Learned estimates of DFT results for real and hypothetical materials:

## ZnCdGeO3 (P21/c)
ML-HSE06, on the structure from r2SCAN+U results
electronic dielectric constant: 4.10

## Ag4TiSc5 (P4/mmm)
ML-r²SCAN results
estimated energy gap: 0.00 eV

## TiPtSn (110) covered by La2Hf2O7 (110)
ML-r2SCAN+rVV10 results
remark: this method failed a lab check
W_sep: 1.19 J m-2

## graphite/1L-BiOBr contact
ML-r2SCAN+rVV10 results
unrelaxed work of separation W_sep: 0.26 J m-2

## Bi2Th3Te (P-3m1)
ML-r2SCAN+rVV10 results
estimated energy gap: 0.00 eV

## Cd3MnSe4 (P-43m), (100) surface, from the bulk band edges
ML-r²SCAN results
valence band maximum below the vacuum level: 5.63 eV

## V2YBiS6 (P6322), temperature: 300
ML-r²SCAN results
directionally averaged lattice thermal conductivity κ_l at 300 K for a monoisotopic composition (Peierls–Boltzmann equation, r2SCAN): 2.00 W/m-K

## Ni2ZrCo (R-3m)
ML-r²SCAN results
estimated energy gap: 0.00 eV